Rough figures, taken from calculations and perturbed at random.

If you need the band offset CBM(CaPtO3) − CBM(SrTe) for a CaPtO3(001) (Cmcm)/SrTe(100) (Fm-3m) heterostructure, approximate r2SCAN+rVV10 with HSE06 band edges gives -0.28 eV.
Result for F on O's site next to Sr on Hf's site in HfO2 (Pca21) (remark: the host may rearrange around F_O–Sr_Hf(+2); the host may rearrange around F_O–Sr_Hf(+1)), approximate PBE0 level, (+/2+) CTL above the VBM: 0.59 eV.
Approximate HSE06 puts the (2-/0) CTL below the CBM for a pair made of substitutional Hf on the La site and substitutional Ge on the La site in hexagonal lanthana (P-3m1) (remark: the host may rearrange around Ge_La–Hf_La(0); the host may rearrange around Ge_La–Hf_La(-2)) at 1.2 eV.
Approximate HSE06 puts the pair binding energy for n-type limit, EF = Ec (positive if bound) for Zn on Ga's site next to a vacancy of Ga in zinc-blende GaSb (F-43m) at -0.90 eV.
Applied to the interface of Si on Si0.75Ge0.25(001) (remark: the alloy is an ordered stand-in), approximate r²SCAN gives the band offset CBM(Si) − CBM(Si0.75Ge0.25) as 0.05 eV.
The predicted unrelaxed work of adhesion for crystalline Zr3WC4/a-Al2O3, with 2 O/nm² at the interface (remark: a learned potential made the glass), using approximate r²SCAN, is about 2.8 J/m2.
Q: What is the approximate HSE06 metastable (2+/3+) CTL below the CBM for C on N's site next to Li on Ga's site in wurtzite GaN (P63mc) (remark: C_N–Li_Ga(+3) can rearrange into a lower defect; C_N–Li_Ga can rearrange into a lower defect)? A: 1.6 eV.
The metastable (2-/-) CTL below the CBM for Sr on La's site next to interstitial H in rhombohedral LaAlO3 (R-3c), according to approximate HSE06, is 2.29 eV.
Based on approximate r2SCAN+rVV10 with HSE06 band edges, the band offset VBM(GeS) − VBM(YI3) for Pnma GeS(100) on R-3 YI3(0001) is estimated at 2.09 eV.
